Estimates for ideal, clean interfaces

- Pmmn Cu3Al(021) on I4/mcm Zr2Ni(211): surrogate r2SCAN+rVV10 work per unit area to separate the interface into two free surfaces 3.6 J/m2
- cubic PtSn₂(111)/cubic Pt(111) junction: surrogate r2SCAN+rVV10 work per unit area to separate the interface into two free surfaces 2.6 J/m2
- cubic TiC(100)/cubic PdGa(100) junction: surrogate r2SCAN+rVV10 work per unit area to separate the interface into two free surfaces 2 J/m2
- P6/mmm YSi2(10-11) on P63/mmc Ta3AlC2(0001): surrogate r2SCAN+rVV10 work per unit area to separate the interface into two free surfaces 3.8 J/m2